# Surrogate-model predictions for materials that may not exist

When U₃TiSb₅ (space group P6₃/mcm) is calculated with ML-r2SCAN+rVV10, the single-crystal elastic constant C13 is 47 GPa.